Rough figures, taken from calculations and perturbed at random.

Approximate HSE06 hybrid DFT puts the binding energy E_b (energy released on pairing) for E_F at midgap for the complex formed by a native Ga interstitial and a Mg atom occupying a Ga lattice site (Ga_i–Mg_Ga) in monoclinic Ga2O3 at 1.45 eV.
The binding energy E_b (energy released on pairing) for E_F at the CBM that approximate HSE06 hybrid DFT assigns to Ga on Si's site next to interstitial Mn in diamond cubic Si (Fd-3m) is about 0.44 eV.
For the complex formed by O at an interstitial site and a Mg atom occupying a Si lattice site (O_i–Mg_Si) in 4H-SiC, the binding energy E_b (energy released on pairing) for Mg_Si (q = -1) + O_i (q = 0) → (Mg_Si–O_i) (q = -1) expected from approximate HSE06 hybrid DFT is 1.34 eV.
We report the approximate HSE06 hybrid DFT binding energy E_b (energy released on pairing) for V_As (q = 0) + H_i (q = -1) → (V_As–H_i) (q = -1) for the complex formed by H at an interstitial site and an As vacancy (H_i–V_As) in zinc-blende AlAs as about 1.36 eV.
Property: binding energy E_b (energy released on pairing) for Sn_Hf (q = 0) + Sr_Hf (q = -2) → (Sn_Hf–Sr_Hf) (q = -2); system: the complex formed by a Sr atom occupying a Hf lattice site and a Sn atom occupying a Hf lattice site (Sr_Hf–Sn_Hf) in monoclinic HfO2; approximate r2SCAN meta-GGA value: 0.31 eV.
Evaluating the binding energy E_b (energy released on pairing) for E_F at midgap for the complex formed by a native O interstitial and an Al atom occupying a Ga lattice site (O_i–Al_Ga) in InGaZnO4 (P2/m, ordered alloy phase) with approximate HSE06 hybrid DFT gives about 0.07 eV.
The binding energy E_b (energy released on pairing) for Al_Si (q = 0) + H_i (q = +1) → (Al_Si–H_i) (q = +1) obtained with approximate r2SCAN meta-GGA for the complex formed by H at an interstitial site and an Al atom occupying a Si lattice site (H_i–Al_Si) in zircon-type HfSiO4 is about 0.1 eV.
The value we adopt for the approximate PBE0 binding energy E_b (energy released on pairing) for N_O (q = +1) + H_i (q = +1) → (N_O–H_i) (q = +2) of the complex formed by H at an interstitial site and a N atom occupying an O lattice site (H_i–N_O) in HfSiO4 (I4_1/amd) is 0.58 eV.
